Within an ML model of the study of a defect (r2SCAN, against HSE06's band edges), S_Zr in cubic zirconium tungstate [P2_13] (remark: further charges may be stable) is found to have a ΔE_f of the defect at midgap under optimal growth conditions for its formation of 1.57 eV.
Within ML-r2SCAN with HSE06 band edges, Ni on Zr's site in Ba2ZrO4 [I4/mmm] (in the growth that favours it most) (remark: further charges may be stable) is found to have a defect formation energy E^f for a mid-gap Fermi level of 0.06 eV.
Within ML-r2SCAN+rVV10 with HSE06 band edges, In_Cd in tetragonal cadmium germanium arsenide (CdGeAs2) [I-42d] (in the growth limit that most favours this defect) (remark: further charges may be stable) is found to have a defect formation energy E^f for a mid-gap Fermi level of 0.09 eV.
In_Ge in tetragonal CuInGeS4 [I-4] (in the growth limit that most favours this defect) was studied in ML-r2SCAN with HSE06 band edges (remark: further charges may be stable), where its defect formation energy E^f for a mid-gap Fermi level equals 0.50 eV.
Within an ML model of the study of a defect (r2SCAN, against HSE06's band edges, with one trapped carrier's self-interaction removed), Tl vacancy in TlLaW2O8 [I-4] (remark: further charges may be stable) is found to have a ΔE_f of the defect at midgap under optimal growth conditions for its formation of -0.15 eV.
Within ML-r2SCAN with HSE06 band edges, S_Cl in rhombohedral KZn2(BO3)Cl2 [R32] (in the growth limit that most favours this defect) (remark: further charges may be stable) is found to have a defect formation energy E^f for a mid-gap Fermi level of 2.03 eV.
Within ML-r2SCAN+rVV10 with HSE06 band edges, Cr_Nb in orthorhombic Ag3NbSe2S2 [Cmm2] (in the growth limit that most favours this defect) (remark: further charges may be stable) is found to have a defect formation energy E^f for a mid-gap Fermi level of 1.40 eV.
Si_Al in zinc-blende aluminum nitride (in the growth limit that most favours this defect) was studied in ML-r2SCAN with HSE06 band edges (remark: further charges may be stable), where its defect formation energy E^f for a mid-gap Fermi level equals -0.98 eV.
S vacancy in GeSiS4 [I-4] (in the growth that favours it most) was studied in ML-r2SCAN with HSE06 band edges (remark: further charges may be stable), where its defect formation energy E^f for a mid-gap Fermi level equals 1.41 eV.
Within ML-r2SCAN with HSE06 band edges, Ge_P in trigonal ZnGe(PO4)2 [P3_221] (in the growth limit that most favours this defect) (remark: further charges may be stable) is found to have a defect formation energy E^f for a mid-gap Fermi level of 1.21 eV.
V_Ge in tetragonal Be2GeSiAs4 [I-4] (in the growth limit that most favours this defect) was studied in ML-r2SCAN with HSE06 band edges (remark: further charges may be stable), where its defect formation energy E^f for a mid-gap Fermi level equals 2.46 eV.
V_O in rhombohedral RbMg2(BO3)Cl2 [R32] (in the growth limit that most favours this defect) was studied in ML-r2SCAN with HSE06 band edges (remark: further charges may be stable), where its defect formation energy E^f for a mid-gap Fermi level equals 1.82 eV.